Surrogate-model predictions for real and hypothetical materials (not first-principles results)

Compound, Symmetry, Functional, Remark, Degree of transport spin polarisation [%]
CuPtAlO6, "C2/c, No. 15", ML-r2SCAN+U, -, -100
Al4MoS8, "P-3m1, No. 164", ML-r2SCAN+rVV10, -, 53
Sc3Mo3PdCN5, "R-3m, No. 166", ML-DFT-r2SCAN, -, -2
U6B2Sb3C4, P2221, ML-DFT-r2SCAN, -, -25
Ta2MoSc8Al, "P3m1, No. 156", ML-DFT-r2SCAN, -, -3
Nb2Al3Ga9Co9Cu, "Cm, No. 8", ML-DFT-r2SCAN, -, 16
Er5Ga3Ni6Au5, "R-3m, No. 166", ML-DFT-r2SCAN, 4f moments left out, 10
ZrOs3, "Pm-3m, No. 221", ML-DFT-r2SCAN, -, 1